Machine-learning estimates for real and hypothetical materials (not calculations)

Be1 Cu1 Ge1 N4 P1 (space group I-4, No. 82) / ML-PBE0 / enthalpy of formation: -0.47 eV/atom
Ac3 F1 O4 (space group P4/mmm, No. 123) / ML-r2SCAN meta-GGA / enthalpy of formation: -3.67 eV/atom
Al1 Co9 Pd14 Rh6 (space group I4/mmm, No. 139) / ML-r2SCAN meta-GGA / enthalpy of formation: -0.06 eV/atom
Ir2 Pa1 Se3 (space group Immm, No. 71) / ML-r²SCAN+rVV10 / enthalpy of formation: -0.69 eV/atom